- CuPuO2(TeO3)2 in P-1: ML-HSE06 predicted bandgap 2.5 eV
- NbAgRb₂O₄ in P4/mmm, no. 123: ML-DD-r2SCANH with spin-orbit coupling predicted bandgap 3.9 eV
- Pd₂Ir₂Co₂₃Mg₂Hf₈ in F4̄3m, no. 216: ML-HSE06 predicted bandgap 0.0 eV
- Y8Cd3PtAu8S4 in Pm: ML-HSE06 predicted bandgap 0.0 eV
- RhCdSr₂O₆ in C2/m, no. 12: ML-HSE06 predicted bandgap 1.4 eV
- K2YbPu2SeF13 in P-1: ML-HSE06 predicted bandgap 2.0 eV
- GaCd₂F₇ in Pnma, no. 62: ML-HSE06 predicted bandgap 5.7 eV
- TcCu₂KCl₈ in P1̄, no. 2: ML-HSE06 predicted bandgap 1.1 eV
- Cu₃ZnGe₂Se₆O₂ in P1̄, no. 2: ML-HSE06 predicted bandgap 0.3 eV
- NaSr₂CN₂I₃ in Fd3̄m, no. 227: ML-HSE06 predicted bandgap 5.1 eV
- Sc₃TiGe₃Bi₅O₂₀ in P2₁/c, no. 14: ML-HSE06 predicted bandgap 4.0 eV
- TiTlF₅ in Pnma, no. 62: ML-HSE06 predicted bandgap 4.8 eV
- CsNSe₂ in P4̄m2, no. 115: ML-HSE06 predicted bandgap 2.1 eV
- CaRbCsBr₄ in I4mm, no. 107: ML-HSE06 predicted bandgap 5.5 eV
- Bi4Se5S in C2/m: ML-HSE06 predicted bandgap 0.5 eV
- NaTlY₂F₈ in P3̄, no. 147: ML-HSE06 predicted bandgap 6.3 eV
- NpTl₅O₆ in C2/m, no. 12: ML-HSE06 predicted bandgap 1.9 eV
- C₂₀H₂₂N₄O₆Te₂ in P1̄, no. 2: ML-HSE06 predicted bandgap 3.0 eV
- Nb₄CaO₆ in P4/mmm, no. 123: ML-HSE06 predicted bandgap 0.0 eV
- Zn₂HgMgSe₄ in I4̄, no. 82: ML-DD-r2SCANH with spin-orbit coupling predicted bandgap 2.2 eV
- Mg4AlAsTe4 in Cmc21: ML-HSE06 predicted bandgap 2.9 eV
- Ba2MgAl6O12 in R-3: ML-GW (G₀W₀@r2SCAN) predicted bandgap 7.5 eV
- CrCdY₂O₆ in P1̄, no. 2: ML-HSE06 predicted bandgap 2.4 eV
- AgYSrSe₃ in P2₁/m, no. 11: ML-HSE06 predicted bandgap 1.7 eV